Estimates, from a fitted model

# ML-estimated band gap [electron volts]; ML-estimated heat of formation [eV atom⁻¹]; ML-estimated coefficient of thermal conductivity [W/(m K)]; ML-estimated static dielectric constant ε(0); ML-estimated Young's modulus [GPa]
Ba3MgBi4B6Te19 is 0.85 -0.42 0.57 22.3 31.0
K0.5Li0.5CoO2 is 1.59 -1.63 6.7 9.4 129
Sr2.94Bi0.06Si2As4 is 1.22 -0.90 2.18 14.9 73
Cd0.35Zn0.65Te is 1.97 -0.55 2.61 10.1 52
Mg2Fe4Hg2NF17 is 3.39 -2.46 1.36 7.8 70
K3FeS3 is 1.56 -1.21 1.55 8.5 27.4
Li0.9Zn0.1Ge1.79Ga0.21N3 is 3.67 -0.52 14.0 9.3 208
Tl4PbS0.3Te2.7 is 0.30 -0.31 0.422 71 38.8
Zn0.02Ni0.98Se is 0.25 -0.40 8.2 18.7 92
CsCa0.97Yb0.03Cl1.5Br1.5 is 6.71 -2.50 0.80 7.9 27.8
Cd2Rh0.4In1.6S5 (#160) is 1.97 -0.70 1.56 16.5 60
Ba0.1SePb0.9 is 0.42 -0.64 0.94 213 65
NaSbP2Se6 (#4) is 1.95 -0.39 0.86 14.9 25.0
Si0.7Ge0.3S2 (#164) is 3.40 -0.71 3.69 7.0 38.1
KIn3S4.98O0.02 is 2.48 -0.94 1.34 12.8 42.7
Pd0.8Fe0.2O is 0.72 -0.85 12.2 13.5 131